Surrogate-model predictions

* wurtzite BeO (P63mc), La on Be's site next to interstitial Cl: surrogate HSE06 (remark: shallow levels aren't counted) (+2/+1) level relative to the valence band maximum 4.19 eV